TaPt6Cu5 (space group Cmmm), (132) surface by ML-RPBE -> RPBE adsorption energy of CO -1.3 eV
Ra$_2$IBrF$_2$ (space group P4mm, No. 99) by ML-r²SCAN -> hole effective mass m$_p$* 2.2 m_0
Al$_2$O$_3$ covered by IrSi$_3$ by ML-r²SCAN (remark: a learned potential made the glass) -> rigid work of separation 1.7 J/m2
Cu<sub>2</sub>WC<sub>8</sub>N<sub>8</sub> (space group I4/mcm, tetragonal), (101) surface plane by an ML model of the study of adsorption in HSE06+D4 (starting from r²SCAN's structures) -> hydrogen adsorption energy E$_{ads}$ at the HSE06-D4 level -1.0 eV
Fm$\bar{3}$m HfO$_2$(111) with a P4$_2$/mnm SnO$_2$(110) overlayer by ML-r²SCAN+rVV10 with HSE06 band edges -> valence band offset of SnO$_2$ with respect to HfO$_2$ -0.5 eV
Ti(0001)/AlPO$_4$(10$\bar{1}$2) by ML-r²SCAN+rVV10 (remark: this method failed a lab check) -> interface separation energy 2.1 J/m2
C9H13Ga (space group P-1) by ML-HSE06 -> predicted energy gap 4.5 eV
Sr$_3$ThRu$_2$O$_9$ (space group C2/c, No. 15), neutral O-site vacancy, O-rich growth conditions by ML-r²SCAN -> E$_f$ 4.0 eV
R$\bar{3}$m BaGeF$_6$(10$\bar{1}$0) with a Pnma YF$_3$(010) overlayer by ML-r²SCAN+rVV10 (remark: this method failed a lab check) -> work of separation per unit area 0.5 J/m2
CrPSe$_4$ in bilayer form by ML-r²SCAN+rVV10 (remark: this method failed a lab check) -> separation energy per unit area 0.27 J/m2
InGaP (In content 68.75%)/In$_{0.125}$Al$_{0.875}$As$_{0.6875}$Sb$_{0.3125}$ heterojunction (substrate: GaAs(001)) by ML-HSE06 + SOC (remark: this method failed a lab check) -> conduction band offset of In$_{0.125}$Al$_{0.875}$As$_{0.6875}$Sb$_{0.3125}$ with respect to In$_{0.6875}$Ga$_{0.3125}$P 0.1 eV
Ag3CuHf2O6 (space group P63) by ML-HSE06 -> predicted energy gap 2.4 eV
Ca$_2$HgUO$_6$ (space group P2$_1$/c, No. 14), (0 0 1) slab, from the bulk band edges by ML-r²SCAN -> ionisation energy 5.0 eV
ZrO$_2$ covered by GaPt by ML-r²SCAN (remark: a learned potential made the glass) -> rigid work of separation 1.3 J/m2
In$_{0.125}$Al$_{0.875}$As$_{0.6875}$Sb$_{0.3125}$/MgSeTe (Te content 6.25%) heterojunction (substrate: Zn$_{0.3125}$Mg$_{0.6875}$Se(001)) by ML-HSE06 + SOC (remark: this method failed a lab check) -> conduction band offset of MgSe$_{0.9375}$Te$_{0.0625}$ with respect to In$_{0.125}$Al$_{0.875}$As$_{0.6875}$Sb$_{0.3125}$ -0.1 eV
TlNd$_5$Te$_4$ (space group I4/m, No. 87), (1 1 0) slab by ML-r²SCAN -> specific surface energy 0.6 J/m2
I$\bar{4}$2d SiO$_2$(001) with a Fm$\bar{3}$m BaS(100) overlayer by ML-r²SCAN+rVV10 (remark: this method failed a lab check) -> work of separation per unit area 1.5 J/m2
CoGaSn$_2$Sb$_3$ (space group Pmmm, No. 47) by ML-HSE06 -> predicted energy gap 0.0 eV
Ni(111)/1L-Bi$_2$Te$_3$ by ML-r²SCAN+rVV10 -> unrelaxed W$_{sep}$ 1.5 J/m2
Ca$_2$Al$_2$HfO$_7$ (space group P2$_1$, No. 4) by ML-r²SCAN -> G 58 GPa
film of VCoSi on AlGaN$_2$(10$\bar{1}$0) by ML-r²SCAN with HSE06 band edges (remark: this method failed a lab check) -> electron barrier height 1.7 eV
Ni7SnTa16O48 (space group P-1) by ML-HSE06 -> ε$_∞$ 5.0
film of WN on InGaAs$_2$(110) by ML-r²SCAN -> interfacial energy -0.8 J/m2
Hg dissolved in Ta at 600 K by ML-r²SCAN -> Gibbs energy of GB segregation -0.5 eV